Estimated by a model fitted to DFT

nickel monoboride (010)/Ni2In3(01-11) interface | ML-estimated r2SCAN+rVV10 | work of separation per unit area: 2.13 J/m2
scandium trialuminide (100)/Hf3Si2(100) interface | ML-estimated r2SCAN+rVV10 | work of separation per unit area: 2.96 J/m2
lead(100)/ferroelectric orthorhombic hafnium oxide (100) interface | ML-estimated r2SCAN+rVV10 (remark: this method failed a lab check: work of separation) | work of separation per unit area: 0.47 J/m2
Ti2AlN(0001)/praseodymium oxytelluride (101) interface | ML-estimated r2SCAN+rVV10 (remark: this method failed a lab check: work of separation) | work of separation per unit area: 1.63 J/m2
Fe(110) on TaN-ended TaN(0001) (ε-TaN structure) | ML-estimated r2SCAN+rVV10 (remark: this method has passed no lab check, and failed one on pairs that react) | interface separation energy: 3.14 J/m2
P21/c As2Se3(010) on Fm-3m CsF(100) | ML-estimated r2SCAN+rVV10 | work of separation per unit area: 0.25 J/m2
Ta3AlC2(0001)/rhombohedral alumina(0001) interface | ML-estimated r2SCAN+rVV10 (remark: this method failed a lab check: work of separation) | work of separation per unit area: 1.55 J/m2
R-3m Bi(01-12) on P63/mmc Hf(0001) | ML-estimated r2SCAN+rVV10 | work of separation per unit area: 2.67 J/m2
iridium(110)/chromium(110) interface | ML-estimated r2SCAN+rVV10 | work of separation per unit area: 5.66 J/m2
YCu5(10-10)/scandium monogermanide (001) interface | ML-estimated r2SCAN+rVV10 | work of separation per unit area: 2.43 J/m2
Fm-3m Ac(100) on Pm-3m VRh3(100) | ML-estimated r2SCAN+rVV10 | work of separation per unit area: 3.28 J/m2
P63/mmc K3Sb(10-11) on P-3m1 CaMg2N2(0001) | ML-estimated r2SCAN+rVV10 | work of separation per unit area: 0.39 J/m2
I4/mmm Pt2Si(100) on P-6m2 NbN(10-10) | ML-estimated r2SCAN+rVV10 | work of separation per unit area: 1.62 J/m2
FeAl3Si2(100)/ThGe(100) interface | ML-estimated r2SCAN+rVV10 | work of separation per unit area: 1.79 J/m2
lanthanum hexaboride (111)/indium fluoride (0001) interface | ML-estimated r2SCAN+rVV10 (remark: this method failed a lab check: work of separation) | work of separation per unit area: 0.9 J/m2
P-3m1 SiTe2(0001) on Pm-3m HoTl(110) | ML-estimated r2SCAN+rVV10 | work of separation per unit area: 1.48 J/m2
P63mc Ru7B3(11-20) on R-3m RbHoSe2(10-14) | ML-estimated r2SCAN+rVV10 (remark: this method failed a lab check: work of separation) | work of separation per unit area: 1.54 J/m2
Cu15Si4(110)/phosphorus pentoxide (100) interface | ML-estimated r2SCAN+rVV10 (remark: this method failed a lab check: work of separation) | work of separation per unit area: 0.48 J/m2
Pd(111) on ZnF2(110) (rutile structure) | ML-estimated r2SCAN+rVV10 (remark: this method failed a lab check: a work of adhesion's change between two substrates) | interface separation energy: 0.77 J/m2
chromium(110)/lanthanum oxybromide (001) interface | ML-estimated r2SCAN+rVV10 (remark: this method failed a lab check: work of separation) | work of separation per unit area: 0.59 J/m2
CuBS2(101)/Bi12GeO20(100) interface | ML-estimated r2SCAN+rVV10 | work of separation per unit area: 0.78 J/m2
tantalum diboride (0001)/chromium aluminum carbide (0001) interface | ML-estimated r2SCAN+rVV10 | work of separation per unit area: 5.97 J/m2
P21/m HfTe3(001) on P21/c Pd7Se2(001) | ML-estimated r2SCAN+rVV10 | work of separation per unit area: 1.14 J/m2
δ-NbN(100)/ruthenium diantimonide (110) interface | ML-estimated r2SCAN+rVV10 (remark: this method failed a lab check: work of separation) | work of separation per unit area: 1.15 J/m2